Surrogate-model predictions for materials that may not exist

Task: estimate the ML-r2SCAN result for a dilute Tl solute in Mo in Im-3m.
Answer: enthalpy of solution from the pure element 2.0 eV

Q: What does ML-r²SCAN+rVV10 give for amorphous Hf0.51Zr0.27Y0.22O1.89 (remark: a learned potential made the glass)?
A: The modulus of elasticity in tension is 139 GPa.

Task: estimate the ML-r²SCAN+rVV10 result for P-4m2 AlInP2(001) [zincblende (100)] with a Fm-3m TmN(100) overlayer (remark: this method failed a lab check).
Answer: ideal work of separation (W_sep) 1.1 J m-2

Q: What does ML-PBEsol give for Li12Na3O16RbSi4 in #87?
A: The shear modulus is 41 GPa.

Task: estimate the ML-r2SCAN result for Ac9Mn2N9Rh4Ti6 in #99.
Answer: bulk elastic modulus 111 GPa

Q: What does ML-r2SCAN give for NiPd2Sn in Pmmn?
A: The bulk elastic modulus is 169 GPa.

Q: What does ML-r²SCAN+rVV10 give for AlHgSSb in #160?
A: The isotope-pure κph at room temperature, averaged over directions (BTE, r2SCAN) is 2.0 W/(m·K).

Task: estimate the ML-r²SCAN+rVV10 on a learned potential's paths result for S hopping between interstitial positions in Bi3NpRb3S8 in #166 (path: the easiest).
Answer: migration energy 0.8 eV

Task: estimate the ML-r2SCAN result for Co2CrSi2Y3(011) surface in #26.
Answer: surface energy σ 1.4 J m-2

Q: What does ML-r2SCAN give for Sr2Th2O7 in Imma?
A: The bulk elastic modulus is 118 GPa.

Q: What does ML-r2SCAN give for Cr4GaNaS8 in #216?
A: The electron effective mass m* is 0.4 m0.

Task: estimate the ML model of a dielectric-dependent hybrid + spin-orbit coupling result for the junction between La0.5Bi0.5ScO3 and CaHf0.25Sn0.75O3 (substrate: BaTiO3(001)) (remark: this method failed a lab check).
Answer: valence band lineup (La0.5Bi0.5ScO3 measured from CaHf0.25Sn0.75O3) 1.5 eV

Task: estimate the ML-r2SCAN result for GeHgK2S4 in #82.
Answer: shear modulus 10 GPa

Q: What does ML-r2SCAN give for amorphous Al51B21Ni28 (remark: a learned potential made the glass; the modulus is about 15% above a fully relaxed glass's)?
A: The modulus of elasticity in tension is 144 GPa.

Task: estimate the ML-RPBE result for Ba9Ca2Sr(101) surface in #123.
Answer: OH adsorption energy (RPBE) -2.1 eV

Q: What does ML-r²SCAN+D3 give for amorphous Sb9Si12Te60Se19 (remark: a learned potential made the glass)?
A: The estimated Eg (without band tails) is 1.1 eV.